Machine-learning estimates, not calculations

| Compound | Theory | Remark | Work of separation per unit area [J m⁻²] |
|---|---|---|---|
| Fm-3m HfN(100) on P42/mnm V8N(100) | ML-estimated r2SCAN+rVV10 | - | 3.8 |
| cubic TiRu(110) deposited on MAX-phase V$_2$GaC(10$\bar{1}$0) | ML-estimated r2SCAN+rVV10 | - | 2.9 |
| tetragonal NbP(101) deposited on cubic YSb(100) | ML-estimated r2SCAN+rVV10 | - | 1.6 |
| pyrochlore Bi$_2$Ru$_2$O$_7$(100) deposited on tetragonal RbAlF$_4$(111) | ML-estimated r2SCAN+rVV10 | this method failed a lab check: work of separation | 0.5 |